# Surrogate-model predictions (not first-principles results)

ML-DFT-r2SCAN run on intermetallic SrBaAgSn3 (Fmmm, no. 69) finished: electronic DOS g(E_F) = 0.179 per eV per atom
ML-r²SCAN+SOC run on KYBeH6 (potassium yttrium beryllium hydride) (P2_1/m, no. 11) finished: conduction-band spin-splitting coefficient α = 0.0000 eV Å
ML-DFT-r2SCAN run on intermetallic YCu2Zn5 (P321, no. 150) finished: universal anisotropy index A^U = 2.05
ML-DFT-r2SCAN run on intermetallic Nb4Mo3Mn (P4/mmm, no. 123) finished: longitudinal sound velocity = 5.62 km s⁻¹